Estimated by a model fitted to DFT

According to ML-predicted HSE06 hybrid DFT, the V_N–Li_i center in wurtzite GaN in P63mc has a pair binding energy (V_N (q = +1) + Li_i (q = +1) -> (V_N–Li_i) (q = +2), positive means attraction) of -0.19 eV.
At the estimated HSE06 hybrid DFT level, the C_As–Ca_Ga center in zinc-blende AsGa in F-43m shows a pair binding energy (C_As (q = -1) + Ca_Ga (q = -1) -> (C_As–Ca_Ga) (q = -2), positive means attraction) of -0.04 eV.